Crystal; Space group; Theory; Estimated bandgap energy [eV]
CuSi₂₆C₂₇; F-43m, No. 216; ML-r²SCAN; 0.00
BaSr₂Sn₆Bi₆P₁₂; Amm2, No. 38; ML-PBEsol; 0.00